At the ML-r2SCAN+rVV10 and r2SCAN level, Ta2Ag3Bi3F22 (R-3m) shows a highest LO frequency of the IR-active modes of 654 cm-1.

At the ML-r2SCAN+rVV10 level, PPbSe3S3Cl (P-1, no. 2) (calculated at 300 K) shows a median lifetime of heat-carrying phonons of 7 ps.

According to ML-r²SCAN, Zr4AlAs (P4/mcc, no. 124) has a spectral width of the hyperbolic regime of 0.00 eV.

According to ML-r²SCAN, V5GaAg (P4/mmm) has an ε_2 at 0.5 eV excluding the intraband (Drude) term of 51.

At the ML-r²SCAN level, Ni4Mg5 (I4/mmm) shows a bulk modulus of 87 GPa.

According to ML-r²SCAN, YRu2 (Fd-3m) has a bulk resistivity × electron mean free path of 11 ×10⁻¹⁶ Ω m².

At the ML-r²SCAN level, Sc5HfP5 (C2/m, no. 12) shows an ε_2 at 0.75 eV excluding the intraband (Drude) term of 16.

At the ML-r2SCAN+U level, CaNbCrNi3O8 (P-1, no. 2) shows a largest spin magnetic moment in an atom-centered sphere of 2.3 μ_B.